Surrogate-model predictions

{"compound": "Pnna GeAsSe(001) on R-3m KPrO2(10-14)", "method": "ML-r2SCAN+rVV10", "ideal work of separation [J m⁻²]": 0.4}
{"compound": "P6₃/mmc La (0001)/P3̄m1 HfS₂ (0001)", "method": "ML-r2SCAN+rVV10", "remark": "this method failed a lab check: work of separation", "ideal work of separation [J m⁻²]": 2}
{"compound": "P4/mbm Hf₃Si₂ (111)/P2₁3 RuSi (110)", "method": "ML-r2SCAN+rVV10", "remark": "this method failed a lab check: work of separation", "ideal work of separation [J m⁻²]": 4}
{"compound": "I4/mmm TiGa₃ (001)/Fm3̄m Cs₂PtCl₆ (100)", "method": "ML-r2SCAN+rVV10", "remark": "this method failed a lab check: work of separation", "ideal work of separation [J m⁻²]": 0.3}
{"compound": "P6₃/mmc Ti (101̄0)/P6̄m2 TaN (101̄0)", "method": "ML-r2SCAN+rVV10", "ideal work of separation [J m⁻²]": 4.3}
{"compound": "I4₁/a SrMoO₄ (001)/Pnma LaCrO₃ (001)", "method": "ML-r2SCAN+rVV10", "ideal work of separation [J m⁻²]": 1}
{"compound": "P-6m2 TaN(10-11) on Pnma BaBr2(101)", "method": "ML-r2SCAN+rVV10", "remark": "this method failed a lab check: work of separation", "ideal work of separation [J m⁻²]": 0.9}
{"compound": "P4₂/mnm MoO₂ (101)/R3̄m PdCoO₂ (011̄5)", "method": "ML-r2SCAN+rVV10", "ideal work of separation [J m⁻²]": 2}
{"compound": "Cmc2₁ Gd₃GaO₆ (110)/Pmn2₁ Ag₃PSe₄ (110)", "method": "ML-r2SCAN+rVV10", "ideal work of separation [J m⁻²]": 0.7}
{"compound": "F-43m SiGe(110) on Cmce BaB2Se6(001)", "method": "ML-r2SCAN+rVV10", "ideal work of separation [J m⁻²]": 0.7}
{"compound": "Fm3̄m Co (110)/R3̄m CdCl₂ (0001)", "method": "ML-r2SCAN+rVV10", "remark": "this method failed a lab check: work of separation", "ideal work of separation [J m⁻²]": 0.5}
{"compound": "Ni (001)/TaB (101)", "method": "ML-r2SCAN+rVV10", "remark": "this method has passed no lab check, and failed one on pairs that react", "ideal work of separation [J m⁻²]": 4.7}
{"compound": "Re (0001)/BaO (110)", "method": "ML-r2SCAN+rVV10", "remark": "this method failed a lab check: a work of adhesion's change between two substrates", "ideal work of separation [J m⁻²]": 1.4}
{"compound": "Pmmn Cu3Al(100) on Pnnm RuP2(010)", "method": "ML-r2SCAN+rVV10", "remark": "this method failed a lab check: work of separation", "ideal work of separation [J m⁻²]": 2.5}
{"compound": "Fm-3m ZrB12(100) on C2/m NbSb2(20-1)", "method": "ML-r2SCAN+rVV10", "ideal work of separation [J m⁻²]": 1.9}
{"compound": "Zr (0001)/Y₂Si₂O₇ (110)", "method": "ML-r2SCAN+rVV10", "remark": "this method failed a lab check: a work of adhesion's change between two substrates", "ideal work of separation [J m⁻²]": 1.7}
{"compound": "Fm3̄m LaTe (100)/P3₁21 GeO₂ (011̄1)", "method": "ML-r2SCAN+rVV10", "remark": "this method failed a lab check: work of separation", "ideal work of separation [J m⁻²]": 3.2}
{"compound": "Pnma IrGe (011)/I4/mmm SrGa₄ (103)", "method": "ML-r2SCAN+rVV10", "ideal work of separation [J m⁻²]": 2}
{"compound": "P-3m1 ZrTe2(0001) on Fm-3m Li2Te(111)", "method": "ML-r2SCAN+rVV10", "remark": "this method failed a lab check: work of separation", "ideal work of separation [J m⁻²]": 0.3}
{"compound": "Pmc2₁ AlGaN₂ (010) [wurtzite (10-10)]/C2/c GdNbO₄ (110)", "method": "ML-r2SCAN+rVV10", "ideal work of separation [J m⁻²]": 1.5}
{"compound": "CoAl (110)/HfSi (111)", "method": "ML-r2SCAN+rVV10", "remark": "this method has passed no lab check, and failed one on pairs that react", "ideal work of separation [J m⁻²]": 3.2}
{"compound": "R3m NiS (022̄1)/Fm3̄m BaS (100)", "method": "ML-r2SCAN+rVV10", "remark": "this method failed a lab check: work of separation", "ideal work of separation [J m⁻²]": 0.7}
{"compound": "P4/mmm TiAlN₂ (001) [rock salt (100)]/P4₁2₁2 TeO₂ (101)", "method": "ML-r2SCAN+rVV10", "remark": "this method failed a lab check: work of separation", "ideal work of separation [J m⁻²]": 2}
{"compound": "Pnnm CuSe2(001) on P-3m1 Sm2O2Se(01-11)", "method": "ML-r2SCAN+rVV10", "remark": "this method failed a lab check: work of separation", "ideal work of separation [J m⁻²]": 0.6}
{"compound": "Fm3̄m CoSi₂ (111)/I4₁/amd Mo₂N (101)", "method": "ML-r2SCAN+rVV10", "ideal work of separation [J m⁻²]": 4.3}
{"compound": "P6/mmm YSi2(10-11) on Fm-3m Ag(110)", "method": "ML-r2SCAN+rVV10", "ideal work of separation [J m⁻²]": 1.6}
{"compound": "Pbam Bi₂Al₄O₉ (100)/F4̄3m ZnSe (110)", "method": "ML-r2SCAN+rVV10", "ideal work of separation [J m⁻²]": 0.9}
{"compound": "Pm3̄n V₃Sn (100)/Fm3̄m SrS (100)", "method": "ML-r2SCAN+rVV10", "remark": "this method failed a lab check: work of separation", "ideal work of separation [J m⁻²]": 1}
{"compound": "R-3c Zr3O(10-11) on Fd-3m MgAl2O4(100)", "method": "ML-r2SCAN+rVV10", "remark": "this method failed a lab check: work of separation", "ideal work of separation [J m⁻²]": 2.7}
{"compound": "P3̄m1 ZrTe₂ (0001)/I4/mmm Y₂BiO₂ (101)", "method": "ML-r2SCAN+rVV10", "ideal work of separation [J m⁻²]": 0.8}
{"compound": "P2₁/m NbSe₃ (101̄)/P6₃/mmc NiAs (101̄0)", "method": "ML-r2SCAN+rVV10", "ideal work of separation [J m⁻²]": 0.4}
{"compound": "Pn3̄m Cu₂O (110)/P2/c ScTaO₄ (110)", "method": "ML-r2SCAN+rVV10", "ideal work of separation [J m⁻²]": 1.2}